Machine-learning estimates, not calculations

{"compound": "monoclinic HfO2", "system": "complex formed by a boron atom occupying a hafnium lattice site and a fluorine interstitial (B(Hf)–F(i))", "method": "surrogate DFT-HSE06", "remark": "shallow levels aren't counted", "(3-/4-) CTL above the VBM [eV]": 5.61}
{"compound": "diamond (C)", "system": "complex formed by a nitrogen interstitial and an oxygen interstitial (N(i)–O(i))", "method": "ML-predicted DFT-HSE06", "remark": "shallow levels aren't counted", "(0/1-) CTL above the VBM [eV]": 2.91}
{"compound": "monoclinic O2Zr", "space_group": "P21/c", "system": "complex formed by a barium atom occupying a zirconium lattice site and a nitrogen interstitial (Ba(Zr)–N(i))", "method": "ML-estimated DFT-HSE06", "remark": "shallow levels aren't counted", "(3-/4-) CTL above the VBM [eV]": 4.18}
{"compound": "alpha-quartz GeO2", "space_group": "P3121", "system": "complex formed by a niobium atom occupying a germanium lattice site and a nitrogen interstitial (Nb(Ge)–N(i))", "method": "ML-predicted DFT-HSE06", "remark": "shallow levels aren't counted", "(2+/1+) CTL above the VBM [eV]": 1.67}